Estimates, from a fitted model

ScBr$_{3}$    ML-estimated shear modulus    11.1 GPa